Machine-learning estimates for materials that may not exist (not simulated directly).

ML-r²SCAN run on Sr4Bi2PdO8 (strontium bismuth palladium oxide) (P2) finished: strongest infrared line = 369 cm-1
ML-r²SCAN run on CaMnGe (calcium manganese germanide) (P4/nmm), temperature: 300 K finished: isochoric heat capacity = 1.86 MJ/(m³ K)
ML-r²SCAN+rVV10 run on Mg2CdZn2Se5 (C2), at 300 K finished: heat capacity weighted anharmonic linewidth percent of frequency = 1.10
ML-r²SCAN run on intermetallic Ta2IrPtSn2 (I-42d) finished: largest longitudinal e = 0.70 C/m²